Machine-learning estimates for known or invented materials

We ran ML-r2SCAN+rVV10 on bilayer AuIrTe3 (remark: this method failed a lab check) and found that its work of separation is 0.53 J/m². We ran ML-r2SCAN+rVV10 on 2L-CaS2 (remark: this method failed a lab check) and found that its work of separation is 0.32 J/m². When 2L-Ca2FeO3Br is calculated with ML-r2SCAN+rVV10 (remark: this method failed a lab check), the work of separation is 0.31 J/m². When 2L-CdCl2 is calculated with ML-r2SCAN+rVV10 (remark: this method failed a lab check), the work of separation is 0.18 J/m². We ran ML-r2SCAN+rVV10 on 2L-HfAs2 (remark: this method failed a lab check) and found that its work of separation is 0.42 J/m². We ran ML-r2SCAN+rVV10 on 2L-HfGeSe4 (remark: this method failed a lab check) and found that its work of separation is 0.31 J/m². When 2L-SnCl2 is calculated with ML-r2SCAN+rVV10 (remark: this method failed a lab check), the work of separation is 0.25 J/m². When 2L-AlSiTe3 is calculated with ML-r2SCAN+rVV10 (remark: this method failed a lab check), the work of separation is 0.25 J/m².